Machine-learning estimates, not calculations

| compound | case | theory | result |
|---|---|---|---|
| diamond | nearest-neighbor pair of interstitial Li and As replacing a C atom | ML-estimated HSE06 | binding energy (positive if they attract) (Fermi level at the valence band's top) -1 eV |
| quartz-type GeO2 | nearest-neighbor pair of magnesium on the germanium site and a C_O substitution | ML-predicted HSE06 | complex binding energy with E_F at the conduction band's bottom -2.31 eV |